Values estimated by a neural network for known or invented materials (not first-principles results).

At the ML-r²SCAN level, Pb₄Zn₃AgBa₂ (space group P4̄m2) shows an elastic anisotropy (universal index) of 0.235.